Neural-network predictions for known or invented materials (not simulated directly).

- hexagonal Sc$_{3}$AlN$_{2}$ (P6$_{3}$/mmc, no. 194): ML-DFT (r2SCAN) ΔE$_{f}$ -1.56 eV per atom
- monoclinic Cu$_{2}$V$_{2}$Se$_{3}$S (P2$_{1}$/m, no. 11): ML-r2SCAN+rVV10 ΔE$_{f}$ -0.71 eV per atom
- Y3Pd2CuAl3 (P-62m): ML-DFT (r2SCAN) ΔE$_{f}$ -0.75 eV per atom
- KNa2BaFeHf3Si4O18 (P1): ML-r2SCAN+U ΔE$_{f}$ -3.15 eV per atom
- cubic K$_{4}$Zn$_{4}$Ge$_{19}$ (P$\bar{4}$3n, no. 218): ML-DFT (r2SCAN) ΔE$_{f}$ -0.11 eV per atom
- orthorhombic V$_{3}$Zn$_{3}$N (Cmm2, no. 35): ML-DFT (r2SCAN) ΔE$_{f}$ -0.49 eV per atom
- Y4BaSbS2 (P2/m): ML-r2SCAN+rVV10 ΔE$_{f}$ -1.52 eV per atom
- monoclinic BaY$_{2}$TiO$_{6}$ (P2$_{1}$, no. 4): ML-r2SCAN+U ΔE$_{f}$ -3.63 eV per atom
- monoclinic Ta$_{3}$AgSn (Pc, no. 7): ML-DFT (r2SCAN) ΔE$_{f}$ 0.03 eV per atom
- Co2Ni2Sn4B (Pnma): ML-DFT (r2SCAN) ΔE$_{f}$ -0.07 eV per atom
- tetragonal CsInNi$_{4}$ (I$\bar{4}$m2, no. 119): ML-DFT (r2SCAN) ΔE$_{f}$ 0.16 eV per atom
- monoclinic ScSeS (P2$_{1}$, no. 4): ML-rev-vdW-DF2 ΔE$_{f}$ -1.55 eV per atom
- trigonal LaAg(SeO$_{4}$)$_{2}$ (P$\bar{3}$m1, no. 164): ML-DFT (r2SCAN) ΔE$_{f}$ -1.30 eV per atom
- trigonal Sr$_{6}$As$_{3}$Br$_{2}$F (P$\bar{3}$m1, no. 164): ML-r2SCAN+rVV10 ΔE$_{f}$ -2.04 eV per atom
- rhombohedral CsFe(CO$_{3}$)(SeO$_{3}$) (R3, no. 146): ML-r2SCAN+U ΔE$_{f}$ -1.52 eV per atom
- YTa2NbO6 (P21/m): ML-DFT (r2SCAN) ΔE$_{f}$ -2.93 eV per atom
- tetragonal SrCu$_{6}$Sb$_{4}$ (I4/mmm, no. 139): ML-DFT (r2SCAN) ΔE$_{f}$ -0.13 eV per atom
- ZrSc7Ti32Mn16 (P4/nmm): ML-DFT (r2SCAN) ΔE$_{f}$ -0.05 eV per atom
- K3Ba3IO8 (R-3m): ML-DFT (r2SCAN) ΔE$_{f}$ -1.85 eV per atom
- orthorhombic molybdenum diiodide (MoI$_{2}$) (Pnna, no. 52): ML-HSE06+D3 ΔE$_{f}$ -0.31 eV per atom
- Nb2O3 (P-1): ML-DFT (r2SCAN) ΔE$_{f}$ -2.55 eV per atom
- triclinic C$_{18}$H$_{18}$N$_{8}$NiO$_{2}$ (P$\bar{1}$, no. 2): ML-hybrid DFT (HSE06) ΔE$_{f}$ -0.07 eV per atom
- tetragonal Mn$_{3}$Ag$_{3}$Cl$_{8}$F$_{2}$ (P4$_{2}$/m, no. 84): ML-r2SCAN+rVV10 ΔE$_{f}$ -1.42 eV per atom
- trigonal Sc$_{2}$Ti$_{7}$NbCu$_{2}$HC$_{4}$ (P3m1, no. 156): ML-DFT (r2SCAN) ΔE$_{f}$ -0.57 eV per atom